Rough figures, taken from calculations and perturbed at random

compound & space group & case & functional & remark & result \\
\hline
4H-SiC & P63mc & nearest-neighbour configuration of Ga substituting for Si and the V_C defect & approximate HSE06 & - & binding energy with the Fermi level at the valence band's top 1.71 eV \\
HfZrO4 & Pc & C_O-Ti_Hf complex, an ordered alloy & approximate HSE06 & the host may rearrange around C_O–Ti_Hf(+6); C_O–Ti_Hf(+6) may not be converged; the host may rearrange around C_O(+6); C_O(+6) may not be converged; the host may rearrange around Ti_Hf(+2) & binding energy for E_F pinned at the host's own trapped hole's level 0.37 eV \\